Wherever a method is named below, the value is a machine-learned estimate of what it would give, not a calculation or measurement. Some random noise has been added.

Evaluating the work of separation for Co(0001) on Sn-ended orthorhombic perovskite-type SrSnO3(010) with P at 0.50 monolayer coverage where the two meet (remark: this method failed a lab check: a work of adhesion's change between two substrates) with ML-predicted r2SCAN+rVV10 gives 1.1 J/m².
The binding energy (energy released when two neutral defects form a neutral pair) for the 1NN complex of Be at a site normally held by Al with a single Ag interstitial in wurtzite AlN, according to ML-predicted HSE06, is 5.70 eV.
Based on ML-predicted HSE06, the binding energy of the added interstitial for a dopant-vacancy complex of composition S2V in Si (Fd-3m) after capturing an extra Ag atom between lattice sites (remark: all defects neutral) is estimated at 3.7 eV.
In the case of Lu5Si3 (relaxed from COD 7222809) on Ge(001) with one Zn atom in place of a host Ge atom at the interface (remark: an idealized interface), the dopant segregation energy (positive if the dopant prefers the semiconductor interior to every interface site) from ML-predicted r2SCAN is about -0.9 eV.
For the 1NN complex of a single Co adatom with an added Pd atom on top of the layer in monolayer WSe2, ML-predicted HSE06 gives the binding energy (separated minus paired, all defects neutral) as 1.7 eV.
The total binding energy (neutral cluster relative to all its separate neutral parts, positive if bound) that ML-predicted HSE06 assigns to a vacancy whose nearest neighbours include two N in Si (Fd-3m) is about 5.1 eV.
